{"formula": "interface of ZnTe with HgMgSe (Hg fraction 0.25) (substrate: InP(001))", "xc": "ML-HSE06 + SOC", "remark": "this method failed a lab check", "band offset VBM(ZnTe) − VBM(Hg0.25Mg0.75Se) [eV]": 1.31}
{"formula": "interface of AlAs0.1875P0.1875Sb0.625 with SiGe (Ge fraction 0.1875) (substrate: InP(001))", "xc": "ML-HSE06 + SOC", "remark": "this method failed a lab check", "band offset VBM(AlAs0.1875P0.1875Sb0.625) − VBM(Si0.8125Ge0.1875) [eV]": -0.13}
{"formula": "interface of InAlN (In fraction 0.375) with In0.0625Al0.0625Ga0.875N (substrate: ZnO(0001))", "xc": "ML-HSE06 + SOC", "remark": "this method failed a lab check", "band offset VBM(In0.375Al0.625N) − VBM(In0.0625Al0.0625Ga0.875N) [eV]": -0.02}
{"formula": "interface of InGaAs (In fraction 0.4375) with GaAsSb (Sb fraction 0.5) (substrate: InP(001))", "xc": "ML-HSE06 + SOC", "remark": "this method failed a lab check", "band offset VBM(In0.4375Ga0.5625As) − VBM(GaAs0.5Sb0.5) [eV]": -0.35}